Estimated by a model fitted to DFT

With estimated r2SCAN+rVV10, we obtain for Ni(001) on YSi(010) (CrB structure) (remark: this method has passed no lab check, and failed one on pairs that react) a work of separation of 3.2 J/m².

Calculations on the CaF2(110)/Mo(110) interface with estimated r2SCAN+rVV10 (remark: this method failed a lab check: a work of adhesion's change between two substrates) yield a work of separation of 0.7 J/m².

Calculations on rhombohedral Zr3O(0001) on a tetragonal Mo5Ge3(101) substrate with estimated r2SCAN+rVV10 yield a work of separation of 4.2 J/m².

Calculations on rhombohedral RbTmO2(0001) on a tetragonal SrS2(112) substrate with estimated r2SCAN+rVV10 yield a work of separation of 0.4 J/m².

With estimated r2SCAN+rVV10, we obtain for orthorhombic CaTi2O4(001) on a rock-salt NdSb(100) substrate a work of separation of 1.1 J/m².

Calculations on NiAl(110) on Ti-ended Ti2GaC(0001) (211 MAX structure) with estimated r2SCAN+rVV10 (remark: this method has passed no lab check, and failed one on pairs that react) yield a work of separation of 4.2 J/m².

Calculations on chalcopyrite AgAlTe2(110) on a β-TeO3(11-20) substrate with estimated r2SCAN+rVV10 yield a work of separation of 2.3 J/m².

Calculations on hexagonal CrSi2(10-10) on a rhombohedral KLuS2(0001) substrate with estimated r2SCAN+rVV10 yield a work of separation of 0.4 J/m².

With estimated r2SCAN+rVV10, we obtain for A15 Cr3Si(100) on a fcc Th(100) substrate a work of separation of 3.4 J/m².

With estimated r2SCAN+rVV10, we obtain for hexagonal Pt2Ge(11-21) on a tetragonal PdHg(101) substrate a work of separation of 2.5 J/m².

With estimated r2SCAN+rVV10, we obtain for Pm-3m HoHg(111) on P63/mmc Ti2GaC(0001) a work of separation of 3.1 J/m².

With estimated r2SCAN+rVV10, we obtain for hexagonal Co(10-10) on a tetragonal GeO2(100) substrate (remark: this method failed a lab check: work of separation) a work of separation of 1.1 J/m².

With estimated r2SCAN+rVV10, we obtain for cubic TaC(100) on a β-Mo2N(101) substrate a work of separation of 3.5 J/m².

With estimated r2SCAN+rVV10, we obtain for the MoB(112)/Zn(0001) interface (remark: this method has passed no lab check, and failed one on pairs that react) a work of separation of 2.4 J/m².

Calculations on L12 CuAu3(110) on a fcc Cu(111) substrate with estimated r2SCAN+rVV10 yield a work of separation of 2.7 J/m².

With estimated r2SCAN+rVV10, we obtain for I4/mcm Mo5Si3(100) on P42/mnm MnF2(100) (remark: this method failed a lab check: work of separation) a work of separation of 1.2 J/m².

With estimated r2SCAN+rVV10, we obtain for the Co-terminated CoSi(111)/NiAl(110) interface (remark: this method has passed no lab check, and failed one on pairs that react) a work of separation of 3 J/m².

Calculations on P63/mmc Ti3AlC2(0001) on P4bm Ba2TiSi2O8(110) with estimated r2SCAN+rVV10 (remark: this method failed a lab check: work of separation) yield a work of separation of 2.3 J/m².

Calculations on P42/mnm TaO2(101) on I4/mcm Ta2B(101) with estimated r2SCAN+rVV10 yield a work of separation of 3.3 J/m².

With estimated r2SCAN+rVV10, we obtain for cubic MgRh2O4(110) on a rhombohedral CuGaO2(01-12) substrate a work of separation of 1.6 J/m².

With estimated r2SCAN+rVV10, we obtain for Ruddlesden-Popper Ca3Ti2O7(100) on a tetragonal Ba4Sb2O(001) substrate a work of separation of 0.7 J/m².

Calculations on Fm-3m Rh2P(110) on P63mc MgTe(11-20) with estimated r2SCAN+rVV10 (remark: this method failed a lab check: work of separation) yield a work of separation of 1.1 J/m².

With estimated r2SCAN+rVV10, we obtain for hexagonal Sc5Ge3(10-10) on a tetragonal BaTe3(100) substrate (remark: this method failed a lab check: work of separation) a work of separation of 2.3 J/m².

With estimated r2SCAN+rVV10, we obtain for P63/mmc YCuO2(11-20) on P63mc ZnO(10-10) a work of separation of 1.5 J/m².

Calculations on C15 YRh2(100) on a cubic Sc4C3(110) substrate with estimated r2SCAN+rVV10 (remark: this method failed a lab check: work of separation) yield a work of separation of 2.9 J/m².

Calculations on Sb(0001) on TaN-ended TaN(10−11) (tungsten carbide structure) with estimated r2SCAN+rVV10 (remark: this method has passed no lab check, and failed one on pairs that react) yield a work of separation of 1.5 J/m².

Calculations on fcc Cu(111) on a rhombohedral Fe2O3(0001) substrate with estimated r2SCAN+rVV10 (remark: this method failed a lab check: work of separation) yield a work of separation of 1.7 J/m².

Calculations on rhombohedral NaRhO2(10-14) on a tetragonal Sr2TiO4(001) substrate with estimated r2SCAN+rVV10 yield a work of separation of 1 J/m².

With estimated r2SCAN+rVV10, we obtain for C15 YNi2(110) on an orthorhombic Ru2Si(010) substrate a work of separation of 4.1 J/m².

With estimated r2SCAN+rVV10, we obtain for the ZrSi2(001)/Pb(001) interface (remark: this method has passed no lab check, and failed one on pairs that react) a work of separation of 1.2 J/m².

With estimated r2SCAN+rVV10, we obtain for rhombohedral Ba3Nb2O8(01-12) on an orthorhombic Ge2ON2(100) substrate a work of separation of 2.1 J/m².

Calculations on tetragonal TiAl(001) on a tetragonal Cu2ZnSiTe4(001) substrate with estimated r2SCAN+rVV10 (remark: this method failed a lab check: work of separation) yield a work of separation of 2.9 J/m².